Estimates for ideal, clean interfaces

ML-r2SCAN+rVV10 predicts that Sr$_{2}$Ru$_{3}$O$_{10}$(10$\bar{1}$) deposited on CuScO$_{2}$(11$\bar{2}$0) (remark: this method failed a lab check: work of separation) has a work per unit area to separate the interface into two free surfaces of 1.6 J/m^2. ML-r2SCAN+rVV10 gives Pa-3 PdSb2(100) on Ccce AuSn4(010) a work per unit area to separate the interface into two free surfaces of 0.9 J/m^2.